Estimated by a model fitted to DFT

Q: What does estimated r²SCAN+rVV10 give for Pm-3m ErMg(110) on P42/n Zr3Si(100)?
A: The work of separation is 2.58 J/m².

Q: What does estimated r²SCAN+rVV10 give for TiNiSn(110) grown on Sr2GeSe4(010)?
A: The work of separation is 1.34 J/m².

Q: What does estimated r²SCAN+rVV10 give for Rh(111) grown on Ti3InN(111)?
A: The work of separation is 5.38 J/m².

Q: What does estimated r²SCAN+rVV10 give for I41md TaAs(001) on Fm-3m SrF2(110) (remark: this method failed a lab check: work of separation)?
A: The work of separation is 0.55 J/m².

Task: estimate the estimated r²SCAN+rVV10 result for Pm-3m PrHg(110) on Fm-3m PbSe(110) (remark: this method failed a lab check: work of separation).
Answer: work of separation 1.32 J/m²

Task: estimate the estimated r²SCAN+rVV10 result for Pnma TiSi(210) on I4/mmm K2UO4(001) (remark: this method failed a lab check: work of separation).
Answer: work of separation 0.8 J/m²

Q: What does estimated r²SCAN+rVV10 give for PaIr3(110) grown on hexagonal ZnS(10-10) (remark: this method failed a lab check: work of separation)?
A: The work of separation is 2 J/m².

Task: estimate the estimated r²SCAN+rVV10 result for the interface between CuZn(110) and antifluorite-structured Li2O(111) (remark: this method failed a lab check: a work of adhesion's change between two substrates).
Answer: work of separation 0.7 J/m²

Task: estimate the estimated r²SCAN+rVV10 result for YRh2(110) grown on Dy2O3(110) (remark: this method failed a lab check: work of separation).
Answer: work of separation 2.06 J/m²

Q: What does estimated r²SCAN+rVV10 give for P21212 Pd7Se4(110) on P6/mmm YSi2(10-11)?
A: The work of separation is 2.46 J/m².

Q: What does estimated r²SCAN+rVV10 give for R3m BaTiO3(11-20) on Fddd Ag2SO4(011)?
A: The work of separation is 1.33 J/m².

Q: What does estimated r²SCAN+rVV10 give for CuAu(101) grown on Pd4S(100)?
A: The work of separation is 2.91 J/m².

Q: What does estimated r²SCAN+rVV10 give for Ba3SnO(110) grown on Cu(110)?
A: The work of separation is 1.31 J/m².

Q: What does estimated r²SCAN+rVV10 give for Sb(0001) grown on Ba2TiSi2O8(100) (remark: this method failed a lab check: work of separation)?
A: The work of separation is 0.31 J/m².

Task: estimate the estimated r²SCAN+rVV10 result for TiAl(110) grown on B13C2(0001).
Answer: work of separation 3.93 J/m²

Task: estimate the estimated r²SCAN+rVV10 result for the interface between Ga(010) and ζ-Fe2N-structured V2C(110) (remark: this method has passed no lab check, and failed one on pairs that react).
Answer: work of separation 3.29 J/m²